# A fitted model's guesses (not simulated directly)

- LaPt$_2$Si$_3$ in I4/mmm, #139: ML-r2SCAN meta-GGA formation energy -0.97 eV atom⁻¹
- CuS2 on 3C-SiC(001): ML-r²SCAN with HSE06 band edges (remark: this method failed a lab check) electron injection barrier -0.05 eV
- RaCdO2 in P4/mmm: ML-HSE06 hybrid DFT estimated E$_g$ 0.46 eV
- TiRuS$_3$ in P2$_1$/c, #14: ML-r²SCAN+rVV10 shear modulus 65 GPa
- Y2TlZnAgSe6 in Pnma: ML-r²SCAN+rVV10 m$_h$ 0.97 m0
- film of Mg$_3$La on a-Al$_2$O$_3$: ML-r2SCAN meta-GGA (remark: a learned potential made the glass; this method failed a lab check) effective work function (EWF) 3.38 eV
- Ti5O9 in P1: ML-HSE06 hybrid DFT electronic dielectric constant 6.86
- La40Si21Rh3 in P-3m1: ML-r2SCAN meta-GGA shear modulus 23.8 GPa